Ti₂N contact on Si (110), with segregated Bi by ML-r2SCAN with HSE06 band edges (remark: this method failed a lab check) -> Schottky barrier height for electrons 0.33 eV
Ag3FeGe2 (Pnma) by ML-r2SCAN meta-GGA -> bulk modulus B 89 GPa
La3AgSiSe7 (P63), (10-10) surface by ML-RPBE -> H adsorption energy (RPBE) 0.84 eV
ErZn₁₂ contact on AlGaN₂ (0001) by ML-r2SCAN with HSE06 band edges (remark: this method failed a lab check; 4f levels left out) -> Schottky barrier height for electrons 1.86 eV
BiBa₂SbO₆ (R3̄), K_Ba center by ML-r2SCAN with HSE06 band edges (remark: further charges may be stable) -> transition level ε(-1/0) measured from the VBM 0.11 eV
Ir (R3̄m), isolated P solute atom by ML-r2SCAN+rVV10 -> solution energy E_sol (elemental solute reference) 0.94 eV
BiGa₉In₂Sr₃O₂₁ (P2₁/c) by ML-r2SCAN meta-GGA -> hole effective mass mh* 9.9 m0
La2Mg3N4 (P63/mmc) by ML-r2SCAN meta-GGA -> electron band mass 0.64 m0
VK₃O₃S (P2₁/m), Si_V center by ML-r2SCAN with HSE06 band edges (remark: further charges may be stable) -> transition level ε(-1/0) measured from the VBM 1.29 eV
JDF-L1 (Na₂TiSi₄O₁₁·2H₂O) by ML-r2SCAN meta-GGA (remark: without LO-TO splitting) -> highest Γ-point phonon frequency 3668 cm⁻¹
Mo (100)–1L PtTe₂ interface by ML-r2SCAN+rVV10 -> unrelaxed work of separation W_sep 2.93 J/m^2
ordered CaGe₀.₅Si₀.₅O₃ (P2₁/c) by ML-HSE06 hybrid DFT -> estimated VBM–CBM gap 5.18 eV
K0.5Na0.5TaO3/Ca0.5Pb0.5SnO3 on SrZrO3(001) by an ML model of a dielectric-dependent hybrid with spin–orbit coupling (remark: this method failed a lab check) -> VBM of the first layer relative to the second layer -0.44 eV
P4ON6 (Pc), (010) surface by an ML model of the study of adsorption in HSE06+D4 (starting from r2SCAN's structures) -> F* adsorption energy ΔE_ads (hybrid DFT, HSE06+D4) 0.36 eV
Ga₃Zn₂Dy (P4bm) by ML-r2SCAN meta-GGA -> room-temperature resistivity 18.4 μΩ cm
Sb(0001) on SnO2(100) (rutile structure) by ML-r2SCAN+rVV10 with HSE06 band edges -> Schottky barrier height for electrons -0.59 eV